Surrogate-model predictions

- Immm LiC(011) on Pca21 HfO2(100): ML-r2SCAN+rVV10 work of separation 1.31 J/m²
- P42/mnm MoO2(101) on Pm-3m SrTl(111): ML-r2SCAN+rVV10 work of separation 1.99 J/m²
- Pb(111) covered by MoSi2(001): ML-r2SCAN+rVV10 work of separation 1.49 J/m²
- TmIn3(110) covered by HfB2(10-11): ML-r2SCAN+rVV10 work of separation 2.46 J/m²
- SrNbO3(100) covered by Zr5Ge3(10-10): ML-r2SCAN+rVV10 work of separation 2.56 J/m²
- LaRu2(111) covered by Ag(111): ML-r2SCAN+rVV10 work of separation 1.96 J/m²
- As2Se3(010) covered by CrSBr(001): ML-r2SCAN+rVV10 work of separation 0.2 J/m²
- Fm-3m KCl(110) on P42/mnm GeO2(110): ML-r2SCAN+rVV10 work of separation 0.71 J/m²
- Imm2 Cu2SnTe3(010) on P4/nmm PrSF(001): ML-r2SCAN+rVV10 (remark: this method failed a lab check: work of separation) work of separation 0.33 J/m²
- Pm-3m ScPt3(111) on P-3m1 PtSe2(0001): ML-r2SCAN+rVV10 work of separation 1.63 J/m²
- Im-3m Na(100) on Fm-3m CaO(100): ML-r2SCAN+rVV10 (remark: this method failed a lab check: work of separation) work of separation 0.28 J/m²
- CoSn2(100) covered by NbAu2(11-20): ML-r2SCAN+rVV10 work of separation 2.36 J/m²